Estimates for ideal, clean interfaces

According to ML-r2SCAN+rVV10, MgPd(100)/CoSn(0001) has a W$_{sep}$ of 3.04 J/m². At the ML-r2SCAN+rVV10 level, Cs(100)/Ta(110) shows a W$_{sep}$ of 0.9 J/m². At the ML-r2SCAN+rVV10 level, Fm-3m Ir(100) on Pnma Sb2S3(100) (remark: this method failed a lab check: work of separation) shows a W$_{sep}$ of 2.44 J/m². At the ML-r2SCAN+rVV10 level, Pnma Ir2Si(001) on R3m InSe(0001) (remark: this method failed a lab check: work of separation) shows a W$_{sep}$ of 0.71 J/m². At the ML-r2SCAN+rVV10 level, Sc$_{2}$Se$_{3}$(001)/CrSi$_{2}$(10$\bar{1}$0) shows a W$_{sep}$ of 1.41 J/m². At the ML-r2SCAN+rVV10 level, AlAs(110)/rhombohedral CuAlO$_{2}$(01$\bar{1}$2) shows a W$_{sep}$ of 0.63 J/m². At the ML-r2SCAN+rVV10 level, Ag(100)/Nb$_{3}$Ge(100) shows a W$_{sep}$ of 2.54 J/m². At the ML-r2SCAN+rVV10 level, a film of Al(111) on scheelite-structured SrMoO$_{4}$(112) (remark: this method failed a lab check: a work of adhesion's change between two substrates) shows a W$_{sep}$ of 0.7 J/m². At the ML-r2SCAN+rVV10 level, tetragonal BaTiO$_{3}$(110)/CsCl(110) shows a W$_{sep}$ of 0.76 J/m². At the ML-r2SCAN+rVV10 level, monoclinic MoO$_{2}$(010)/Cs$_{2}$P$_{3}$(001) (remark: this method failed a lab check: work of separation) shows a W$_{sep}$ of 0.58 J/m². According to ML-r2SCAN+rVV10, HfRu(110)/hexagonal MoTe$_{2}$(0001) (remark: this method failed a lab check: work of separation) has a W$_{sep}$ of 1.39 J/m². At the ML-r2SCAN+rVV10 level, Al(111)/NbB$_{2}$(11$\bar{2}$0) shows a W$_{sep}$ of 2.86 J/m².